| Crystal | Theory | Remark | Work of separation [J/m²] |
|---|---|---|---|
| Sn(100)/Sr-terminated SrVO$_3$(001) (cubic perovskite structure) | ML-r2SCAN+rVV10 | this method failed a lab check | 0.7 |
| Cr(110)/CeO$_2$(110) (fluorite structure) | ML-r2SCAN+rVV10 | this method failed a lab check | 2.5 |
| Ga(010)/ZnO(11$\bar{2}$0) (wurtzite structure) | ML-r2SCAN+rVV10 | this method failed a lab check | 1.3 |
| Sb(0001)/B-terminated ReB$_2$(0001) (rhenium diboride structure) | ML-r2SCAN+rVV10 | this method failed a lab check | 0.5 |
| Rh(111)/Pt$_2$Si(112) (ThH2 structure) | ML-r2SCAN+rVV10 | this method failed a lab check | 3.9 |
| Ni(111)/VSi-terminated V$_3$Si(001) (A15 structure) | ML-r2SCAN+rVV10 | this method failed a lab check | 4.6 |
| Sb(0001)/V-terminated V$_3$Si(001) (A15 structure) | ML-r2SCAN+rVV10 | this method failed a lab check | 2.0 |
| Pt$_3$Sn(111)/WC-terminated W$_2$C(110) (ζ-Fe2N structure) | ML-r2SCAN+rVV10 | this method failed a lab check | 3.8 |
| Pb(111)/N-terminated MoN(11$\bar{2}$0) (δ-MoN structure) | ML-r2SCAN+rVV10 | this method failed a lab check | 0.6 |
| Rh(111) on RuB2(110) (ruthenium diboride structure) | ML-r2SCAN+rVV10 | this method failed a lab check | 4.7 |
| Al(001) on V-ended VB2(0001) (aluminium diboride structure) | ML-r2SCAN+rVV10 | this method failed a lab check | 4.3 |
| Mg(0001) on MgSiN2(100) (β-NaFeO2 structure) | ML-r2SCAN+rVV10 | this method failed a lab check | 1.6 |
| Sr(001)/Mg-terminated KMgF$_3$(001) (cubic perovskite structure) | ML-r2SCAN+rVV10 | this method failed a lab check | 0.5 |
| Ir(111)/Al-terminated AlB$_2$(0001) (aluminium diboride structure) | ML-r2SCAN+rVV10 | this method failed a lab check | 4.4 |
| Ni(111)/TaN-terminated Ta$_2$N(10$\bar{1}$1) (ε-Fe2N structure) | ML-r2SCAN+rVV10 | this method failed a lab check | 3.4 |
| Co(0001)/TiAl-terminated Ti$_3$AlN(111) (antiperovskite structure) | ML-r2SCAN+rVV10 | this method failed a lab check | 4.9 |
| TiAl(101) on MoSi2(110) (molybdenum disilicide structure) | ML-r2SCAN+rVV10 | this method failed a lab check | 3.8 |
| V(110)/ReO$_3$(110) (rhenium trioxide structure) | ML-r2SCAN+rVV10 | this method failed a lab check | 4.6 |
| NiAl(110)/BeAl$_2$O$_4$(100) (olivine structure) | ML-r2SCAN+rVV10 | this method failed a lab check | 1.6 |
| K(110)/B-terminated ScB$_2$(0001) (aluminium diboride structure) | ML-r2SCAN+rVV10 | this method failed a lab check | 1.9 |
| Pd(111) on TiSi2(111) (C54 structure) | ML-r2SCAN+rVV10 | this method failed a lab check | 4.1 |
| Mg(0001)/BaO-terminated BaZrO$_3$(001) (cubic perovskite structure) | ML-r2SCAN+rVV10 | this method failed a lab check | 0.6 |
| Rh(111) on N-ended Ta2N(−12−11) (ε-Fe2N structure) | ML-r2SCAN+rVV10 | this method failed a lab check | 4.3 |
| Ag(111)/Pd$_2$Si(11$\bar{2}$1) (Fe2P structure) | ML-r2SCAN+rVV10 | this method failed a lab check | 2.3 |